Estimates, from a fitted model

Columns: ML-estimated band gap [eV]; ML-estimated bulk modulus [GPa]
AgAl0.9Ga0.1Te2 2.10 44
Cd3Se4Tl2 1.70 30
Sr3Ga0.95Al0.05P3 1.35 49
Ta3Bi3.94As0.06O14 3.09 90
Ag0.24Cu0.08Bi2S3 0.87 46
KSc(SO3)2 5.55 32
Li2PbS3 1.90 32
Rb1.84Fe1.66Ti6.16O16 2.06 120